{"compound": "largely disordered Ba3Rh/ZrO2 interface", "method": "ML-r²SCAN", "remark": "a learned potential made the glass; this method failed a lab check", "effective gate work function φm,eff [eV]": 3.48}